Machine-learning estimates, not calculations

Within ML-r²SCAN, migration of the chlorine interstitial in corundum Al2O3 (q = +3) is found to have a migration barrier of 2.7 eV. Migration of the boron interstitial in wurtzite BeO (q = +1) was studied in ML-HSE06, where its migration barrier equals 1.17 eV.